Ho<sub>2</sub>AsPO<sub>6</sub> (No. 221) by ML-r2SCAN+U -> negative ratio of transverse to axial strain 0.338
RuHfSi (No. 189) by ML-r2SCAN -> negative ratio of transverse to axial strain 0.272